| crystal | space group | method | remark | predicted bandgap [eV] |
|---|---|---|---|---|
| TmTaO4 | C2/c | ML-DFT (r2SCAN) | 4f levels left out | 4.70 |
| NaScZr15O31 | P1 | ML-DFT (r2SCAN) | - | 1.11 |